- Mg$_2$HgSe$_2$ [P3c1], at 300 K: ML-r2SCAN+rVV10 median mean free path of heat-carrying phonons 12 nm
- ScRh5Zn4 [P4/mmm]: ML-DFT (r2SCAN) unscreened intraband plasma energy 5.8 eV
- non-crystalline In$_{18.5}$Zn$_{14}$Zr$_{8.6}$O$_{58.9}$: ML-r2SCAN with HSE06's shift (remark: a learned potential made the glass; this method failed a lab check) refractive index at 633 nm 2.10
- BaSrCeTiO$_6$ [R3m]: ML-r2SCAN shifted to the HSE06 gap V-number 24